Estimated by a model fitted to DFT

monoclinic HfO2, nearest-neighbor pair of an extra, interstitial nickel atom and substitutional barium on the hafnium sublattice / ML-estimated HSE06 (remark: shallow levels aren't counted) / (+1/0) level measured from the valence band maximum: 1.53 eV